Surrogate-model predictions for real and hypothetical materials (not simulated directly)

| Formula | Space group | Method | MFA critical temperature Tc [K] |
|---|---|---|---|
| Eu2Ca3H10 | C2/m | ML-r2SCAN+U | 34 |